Crystal; Method; Density (d) [g/cm³]
amorphous 65MgO–22.7Al2O3–12.3SiO2 (mol%); an ML model of a learned potential; 2.84